Surrogate-model predictions

HfZrO4 (Pc), Ga on O's site next to Re on Zr's site, an ordered alloy by ML-hybrid DFT (HSE06) (remark: shallow levels aren't counted) → (0/−1) charge transition level above the VBM 3.85 eV
alpha-quartz SiO2 (P3221), interstitial C next to interstitial Li by ML-estimated hybrid DFT (HSE06) (remark: shallow levels aren't counted) → (+1/0) charge transition level above the VBM 3.97 eV
4H-carborundum, boron-tin pair (B(Si)–Sn(C)) by ML-estimated hybrid DFT (HSE06) (remark: shallow levels aren't counted) → (+1/0) charge transition level above the VBM 0.95 eV
beta-gallia (C2/m, no. 12), titanium-tungsten pair (Ti(Ga)–W(Ga)) by estimated hybrid DFT (HSE06) (remark: shallow levels aren't counted) → (+3/+2) charge transition level above the VBM 2.06 eV
ferroelectric orthorhombic hafnium dioxide, tungsten-hydrogen pair (W(Hf)–H(i)) by ML-predicted hybrid DFT (HSE06) (remark: shallow levels aren't counted) → (+2/+1) charge transition level above the VBM 3.3 eV
corundum (aluminium oxide), vacancy-nickel pair (V(Al)–Ni(i)) by ML-hybrid DFT (HSE06) (remark: shallow levels aren't counted) → (−1/−2) charge transition level above the VBM 4.35 eV